According to ML-DFT (r2SCAN), LiIrSi2O6 (space group C2/c) has an estimated band gap of 2.52 eV.
According to ML-r2SCAN+rVV10, amorphous 88.9TiO$_2$·11.1Al$_2$O$_3$ (remark: a learned potential made the glass) has a density of 3.80 g/cm³.
At the ML-r2SCAN with HSE06 band edges level, gallium replacing magnesium in magnesium tin oxide Mg$_6$SnO$_8$ (space group Fm$\bar{3}$m, No. 225) (in the growth environment that most promotes this defect) (remark: further charges may be stable) shows a formation energy with Fermi level in mid gap of 0.10 eV.
At the ML-DFT (r2SCAN) level, the strontium zirconium oxide SrZr$_2$O$_5$ (space group Cmcm, No. 63) shows an energy of formation of -3.59 eV/atom.